Estimated by a model fitted to DFT

ML-HSE06 run on monoclinic HfO2, pair made of Hf-site Cd and Hf-site Lu (CdHf–LuHf) finished: pair binding energy for neutral pair from neutral constituents (> 0 is attractive) = 0.84 eV